Machine-learning estimates, not calculations

We ran ML-HSE06 on a complex of one Mg atom in place of a host Hf atom and one Mn atom in place of a host Hf atom at nearest-neighbour separation in m-HfO2 (remark: shallow levels aren't counted) and found that its (-1/-2) level measured from the valence band maximum is 1.62 eV.
We ran ML-predicted HSE06 on Mn occupying one Ga site immediately neighbouring I occupying one N site in wurtzite GaN (P63mc) (remark: shallow levels aren't counted) and found that its +2/+1 level relative to the VBM is 0.87 eV.